Estimated by a model fitted to DFT

According to estimated hybrid DFT (HSE06), the Fe-O pair (Fe_i–O_i) in monoclinic hafnium(IV) oxide [P21/c] (remark: shallow levels aren't counted) has a (4+/3+) level relative to the valence band maximum of 0.66 eV.